tetragonal CuIn2S4 (space group I4/m); ML-r2SCAN+rVV10; interband imaginary permittivity ε″ at 2 eV: 0.90